Estimates for ideal, clean interfaces

At the ML-predicted r²SCAN+rVV10 level, antifluorite Ir₂P(111) on α-Ti₃SiC₂(0001) shows a work of separation of 5.33 J/m². At the ML-predicted r²SCAN+rVV10 level, hexagonal Zr₅Al₃C(0001) on delafossite PtCoO₂(0001) shows a work of separation of 6.45 J/m².